Values estimated by a neural network for materials that may not exist (not simulated directly):

We ran ML-r²SCAN+rVV10 on O8SnTi3 [Cmmm] and found that its bulk modulus is 232 GPa. We ran ML-r2SCAN on PdRhSb2Sr [P4/nmm] and found that its bulk modulus is 93 GPa. We ran ML-r2SCAN on a neutral O vacancy in KNaPrTaO5 [P4/nmm] (O-rich) and found that its defect formation energy is 6.20 eV. When InAs0.1875P0.8125/AlAs0.25Sb0.75 on InAs(001) is calculated with ML-HSE06 with spin–orbit coupling (remark: this method failed a lab check), the electron barrier from the first layer into the second is 0.88 eV. When Ti4Mn6V5Co15 [P-6] is calculated with ML-r²SCAN+rVV10, the shear modulus is 104 GPa. We ran ML-HSE06 on the (001) surface of NaAlI4 [Pnma] (from the bulk band edges) and found that its ionization potential is 7.10 eV. We ran ML-r2SCAN on CuGe6Pd3 [I4/mmm] and found that its shear modulus is 23.0 GPa. We ran ML-RPBE on a (113) slab of Ge6Tb4Zn5 [Amm2] and found that its adsorption energy of Cl by RPBE is -1.96 eV. When MgN2Sc6 [P-3m1] is calculated with ML-r2SCAN, the energy of formation is -0.94 eV per atom. We ran ML-r²SCAN+rVV10 on an Al3Sc(111)/NaCl(110) stack (remark: this method failed a lab check) and found that its work of separation is 0.43 J/m². We ran ML-r²SCAN+U on a (0001) slab of Al4BaO8Sr [P-31m] and found that its ionization potential is 4.65 eV. When a-Zr49Sr51 is calculated with ML-r2SCAN (remark: a learned potential made the glass), the formation energy is 0.20 eV/atom. We ran ML-r²SCAN+rVV10 with HSE06 band edges on a CsAgO(101)/Sc2O2S(0001) heterostructure and found that its valence offset (film less substrate) is 0.42 eV. When AlFH4K2 [P4/mmm] is calculated with ML-r2SCAN, the predicted band gap is 3.14 eV. When AlMnYZn5 [Imma] is calculated with ML-r²SCAN, quasi-harmonic to first order, the mean linear thermal expansion at 300 K by r2SCAN is 17.0 10⁻⁶/K. We ran an ML model of a dielectric-dependent hybrid with spin–orbit coupling on the LaSc0.75Ga0.25O3/Sr0.5Pb0.5Sn0.5Ti0.5O3 heterojunction, pseudomorphic on KNbO3(001) (remark: this method failed a lab check) and found that its electron barrier from the first layer into the second is -1.86 eV.